# Properties predicted by machine learning (not first-principles results)

[ML-r2SCAN with HSE06 band edges] WZn2O4 (No. 15), substitutional holmium impurity at the zinc site (remark: further charges may be stable; 4f levels left out): (+/0) CTL above the VBM = 1.12 eV
[ML-DFT (r2SCAN)] Si–C glass (45 at.% Si and 55 at.% C, 2.539 g/cc) (remark: a learned potential made the glass): zero-frequency dielectric constant = 12.0